Estimates for ideal, clean interfaces

Compound, Theory, Remark, Work of separation [J m-2]
P4/nmm PrOCl(001) on F-43m InP(110), ML-r2SCAN+rVV10, -, 0.38
YSi(001)/NbGa₃(001) stack, ML-r2SCAN+rVV10, -, 2.23
Ni₃Se₂(11-20)/HoHg(110) stack, ML-r2SCAN+rVV10, -, 2.8
P-421c Pd4Se(100) on Im-3m Nb(110), ML-r2SCAN+rVV10, -, 4.67
C2/c Y2SiO5(10-1) on Pnma YF3(010), ML-r2SCAN+rVV10, -, 1.01
W₂C(111) (ζ-Fe2N type) with a Nb(110) overlayer, ML-r2SCAN+rVV10, "this method has passed no lab check, and failed one on pairs that react", 4.32
Pm-3m RuAl(100) on I-4 Ni3P(100), ML-r2SCAN+rVV10, -, 4.88
Ti₃B₄(001)/BaAgSb(10-12) stack, ML-r2SCAN+rVV10, this method failed a lab check: work of separation, 1.57
MoSi₂(101)/InTe(111) stack, ML-r2SCAN+rVV10, -, 1.37
Au(100)/Bi₂TeO₅(100) stack, ML-r2SCAN+rVV10, this method failed a lab check: work of separation, 0.64
Nb₃Pt(110)/Gd₃NbO₇(100) stack, ML-r2SCAN+rVV10, this method failed a lab check: work of separation, 2.7
Fe₂B(101)/SiO₂(001) (P4₁2₁2) stack, ML-r2SCAN+rVV10, this method failed a lab check: work of separation, 1.84